Machine-learning estimates, not calculations

- monoclinic HfO2, B_Hf-O_i pair: ML-predicted HSE06 binding energy (positive if they attract) (between neutral defects) 1.45 eV
- InGaZnO4 (space group P2/m), 1NN complex of the Ga vacancy with substitutional Hf on the Zn site, an ordered alloy: ML-estimated HSE06 binding energy (attraction positive) for Hf_Zn(+2) + v_Ga(-3) → Hf_Zn–v_Ga(-1) 2.37 eV
- ZrSiO4 (space group I41/amd), nearest-neighbor pair of interstitial Cl and La at a Si site: ML-estimated HSE06 binding energy for La_Si(-1) + Cl_i(+1) → La_Si–Cl_i(0) 1.11 eV
- wurtzite GaN, complex of Fe on the Ga site and substitutional Hf on the Ga sublattice: estimated HSE06 binding energy (positive if they attract) (Fe_Ga(0) + Hf_Ga(+1) → Fe_Ga–Hf_Ga(+1)) 0.09 eV
- diamond cubic Si, substitutional Ag on the Si site as a nearest neighbour of C at an interstitial site: ML-estimated HSE06 pair binding energy at total charge +1 1.38 eV
- β-Ga2O3, lithium at a gallium site paired with antimony substituting for gallium: ML-predicted HSE06 energy gain upon Li_Ga(0) + Sb_Ga(+2) → Li_Ga–Sb_Ga(+2) 0.57 eV
- anatase TiO2 (space group I41/amd), Cr atom at an interstitial site beside C replacing an O atom: estimated HSE06 binding energy (positive if they attract) (C_O(-2) + Cr_i(+1) → C_O–Cr_i(-1)) 0.96 eV
- zinc-blende InP (space group F-43m), nearest-neighbor pair of interstitial Ni and Ga in place of one P atom: ML-estimated HSE06 binding energy, neutral complex from neutral partners 0.84 eV
- CuAu-I ordered InGaAs2 (space group P-4m2), nearest-neighbor pair of Mn substituting for Ga and Be substituting for Ga, an ordered alloy: estimated HSE06 neutral complex dissociation energy -0.01 eV
- beta-Si3N4, Na atom occupying a Si site next to Ta in place of one Si atom: surrogate HSE06 complex binding energy, Na_Si(-2) + Ta_Si(+1) → Na_Si–Ta_Si(-1) 1.64 eV
- sapphire (Al2O3), N-on-O substitution in the first coordination shell of a single Na interstitial: ML-estimated HSE06 equilibrium binding energy at mid-gap 0.72 eV
- rhombohedral LaAlO3 (space group R-3c), nearest-neighbour configuration of W on the La sublattice and Sr substituting for La: ML-predicted HSE06 pair binding energy (Sr_La(-1) + W_La(+3) → Sr_La–W_La(+2)) 0.5 eV
- diamond-cubic Ge, nearest-neighbor pair of a lithium atom at an interstitial site and arsenic at a germanium site: surrogate HSE06 fixed-charge binding energy for As_Ge(+1) + Li_i(+1) + 2 e⁻ → As_Ge–Li_i(0) 0.05 eV
- argutite (GeO2), Mo on Ge's site next to Sb on Ge's site: ML-predicted HSE06 pair binding energy (Mo_Ge(+1) + Sb_Ge(+1) → Mo_Ge–Sb_Ge(+2)) -0.3 eV
- zinc-blende SiGe, interstitial Si atom directly beside Li at a site normally held by Ge, an ordered alloy: ML-HSE06 equilibrium binding energy at the valence band's top 3.2 eV
- baddeleyite (ZrO2), nearest-neighbour pair of the Y_Zr substitutional defect and Mg occupying one Zr site: ML-predicted HSE06 binding energy associated with Mg_Zr(+1) + Y_Zr(-1) → Mg_Zr–Y_Zr(0) 0.76 eV
- ZnO, aluminum dopant on a zinc site paired with a vanadium interstitial: surrogate HSE06 hybrid DFT binding energy (positive if they attract) (Fermi level at mid-gap) -1.13 eV
- MgO (space group Fm-3m), I_O-Li_Mg pair: ML-HSE06 binding energy (positive if they attract) (I_O(+1) + Li_Mg(-1) → I_O–Li_Mg(0)) 1.27 eV
- zinc-blende ZnSe, As_Se-H_i complex: ML-HSE06 complex binding energy with E_F at the conduction band's bottom -0.12 eV
- HfZrO4 (space group Pc), complex of Re occupying one Hf site and an extra O atom between lattice sites at nearest-neighbour separation, an ordered alloy: ML-HSE06 binding energy for E_F pinned at the host's own trapped hole's level -1.1 eV
- bixbyite In2O3 (space group Ia-3), Na on In's site next to interstitial O: ML-estimated HSE06 pair binding energy at total charge +2 1.9 eV
- rutile SnO2 (space group P42/mnm), In on Sn's site next to Mo on Sn's site: estimated HSE06 reaction energy gain for In_Sn(-1) + Mo_Sn(+2) → In_Sn–Mo_Sn(+1) 1.11 eV
- 3C-SiC, nearest-neighbor pair of tin substituting for carbon and boron on the carbon site: ML-predicted HSE06 binding energy (positive if they attract) (B_C(0) + Sn_C(+1) → B_C–Sn_C(+1)) 1.48 eV
- 2H-AlN, Be_Al-Cr_i complex: surrogate HSE06 binding energy (positive if they attract) (between neutral defects) 4.26 eV